NaCoPaO4 (space group Imma)
functional: ML-r²SCAN+U
bulk modulus B0: 93 GPa

orthorhombic LiCs2Br3 (space group Pnma)
functional: ML-r²SCAN+rVV10
bulk modulus B0: 15 GPa

hexagonal CdCu3 (space group P6_3/mmc)
functional: ML-r2SCAN
bulk modulus B0: 126 GPa

orthorhombic Sn3Cu7Ga3Sr4Ba3 (space group Pmm2)
functional: ML-r2SCAN
bulk modulus B0: 41 GPa

orthorhombic CrInMnO4 (space group Imma)
functional: ML-r²SCAN+U
bulk modulus B0: 167 GPa

CoZr3 (space group P42/mnm)
functional: ML-r²SCAN+rVV10
bulk modulus B0: 115 GPa

orthorhombic Pd2MgSi (space group Cmcm)
functional: ML-r²SCAN+rVV10
bulk modulus B0: 133 GPa

orthorhombic Cu3SBr2 (space group Imm2)
functional: ML-r2SCAN
bulk modulus B0: 55 GPa